Output of a DFT surrogate for possibly hypothetical materials:

B6O13Zn4 (I-43m) was studied in ML-DD-r2SCANH, where its DD-r2SCANH minimum direct gap minus fundamental gap equals 0.183 eV.
Within ML-DD-r2SCANH, ScGaN2 (Pmc21) is found to have a DD-r2SCANH minimum direct gap minus fundamental gap of 0.061 eV.
Ag2BeGeTe4 (I-4) was studied in ML-DD-r2SCANH with spin-orbit coupling, where its DD-r2SCANH minimum direct gap minus fundamental gap equals 0.155 eV.
BaBiO3RbS3Te (R3) was studied in ML-DD-r2SCANH with spin-orbit coupling, where its DD-r2SCANH minimum direct gap minus fundamental gap equals 0.067 eV.
Within ML-DD-r2SCANH with spin-orbit coupling, Ba4O8Sb2Se (Pc) is found to have a DD-r2SCANH minimum direct gap minus fundamental gap of 0.041 eV.
HgGa2Te4 (I-4) was studied in ML-DD-r2SCANH with spin-orbit coupling, where its DD-r2SCANH minimum direct gap minus fundamental gap equals 0.001 eV.
Ge2Lu6S17Sn2 (P3m1) was studied in ML-DD-r2SCANH with spin-orbit coupling, where its DD-r2SCANH minimum direct gap minus fundamental gap equals 0.009 eV.
F6GaLiMg (P-31c) was studied in ML-DD-r2SCANH, where its DD-r2SCANH minimum direct gap minus fundamental gap equals 0.011 eV.
FMnN2 (Pna21) was studied in ML-DD-r2SCANH, where its DD-r2SCANH minimum direct gap minus fundamental gap equals 0.055 eV.
ZrTcO4 (I41/a) was studied in ML-DD-r2SCANH with spin-orbit coupling, where its DD-r2SCANH minimum direct gap minus fundamental gap equals 0.049 eV.
Within ML-DD-r2SCANH with spin-orbit coupling, CaCdSe2 (P4/nmm) is found to have a DD-r2SCANH minimum direct gap minus fundamental gap of 0.028 eV.
Li4Ti2TeSeO12 (Pnn2) was studied in ML-DD-r2SCANH with spin-orbit coupling, where its DD-r2SCANH minimum direct gap minus fundamental gap equals 0.026 eV.
Within ML-DD-r2SCANH with spin-orbit coupling, Ga2SeS5 (Pm) is found to have a DD-r2SCANH minimum direct gap minus fundamental gap of 0.077 eV.
Cs2O12Rb4Ti3Zn3 (Pna21) was studied in ML-DD-r2SCANH with spin-orbit coupling, where its DD-r2SCANH minimum direct gap minus fundamental gap equals 0.016 eV.
FRhS (P21/c) was studied in ML-DD-r2SCANH with spin-orbit coupling, where its DD-r2SCANH minimum direct gap minus fundamental gap equals 0.124 eV.
Within ML-DD-r2SCANH with spin-orbit coupling, Ca4NiO5 (I4/m) is found to have a DD-r2SCANH minimum direct gap minus fundamental gap of 0.111 eV.
Within ML-DD-r2SCANH with spin-orbit coupling, BrNO2Rb2 (Pbca) is found to have a DD-r2SCANH minimum direct gap minus fundamental gap of 0.010 eV.
Within ML-DD-r2SCANH with spin-orbit coupling, K4PaAs3O12 (Pm-3m) is found to have a DD-r2SCANH minimum direct gap minus fundamental gap of 0.046 eV.
Within ML-DD-r2SCANH with spin-orbit coupling, Ag2HgS4Si (Pc) is found to have a DD-r2SCANH minimum direct gap minus fundamental gap of 0.045 eV.
S20Se3Sn3TeZr9 (P2) was studied in ML-DD-r2SCANH with spin-orbit coupling, where its DD-r2SCANH minimum direct gap minus fundamental gap equals 0.021 eV.
Na2SmDySe2O2 (P1) was studied in ML-DD-r2SCANH (remark: 4f levels left out), where its DD-r2SCANH minimum direct gap minus fundamental gap equals 0.033 eV.
orthorhombic perovskite O3RhSm was studied in ML-DD-r2SCANH with spin-orbit coupling (remark: 4f levels left out), where its DD-r2SCANH minimum direct gap minus fundamental gap equals 0.004 eV.
ordered Cs0.5Li0.5Cu3S2 (P-3m1) was studied in ML-DD-r2SCANH with spin-orbit coupling, where its DD-r2SCANH minimum direct gap minus fundamental gap equals 0.040 eV.
Within ML-DD-r2SCANH with spin-orbit coupling, MgNa4O3 (Cc) is found to have a DD-r2SCANH minimum direct gap minus fundamental gap of 0.008 eV.